Surrogate-model predictions

wurtzite BeO (space group P63mc), one Y atom in place of a host Be atom and interstitial Cl side by side / estimated HSE06 / binding energy of the pair in charge state +2: -0.29 eV
silicon, Te at a site normally held by Si adjacent to one Pd atom in place of a host Si atom / ML-HSE06 (remark: shallow levels aren't counted) / +2/+1 level, VBM-referenced: 0.25 eV
diamond-cubic Ge (space group Fd-3m), Cl on Ge's site next to N on Ge's site / surrogate HSE06 (remark: shallow levels aren't counted) / energy of the +2/+1 transition above the valence band top: 0.44 eV
zinc-blende ZnTe, Li_Zn-N_Te complex / ML-predicted HSE06 (remark: shallow levels aren't counted) / ε(-1/-2) − E_V: 0.04 eV